Estimated by a model fitted to DFT

Compound	Functional	Remark	Work of separation [J/m²]
orthorhombic SrRuO₃ (100)/orthorhombic Bi₂Al₄O₉ (100) interface	estimated r2SCAN+rVV10	this method failed a lab check: work of separation	1.97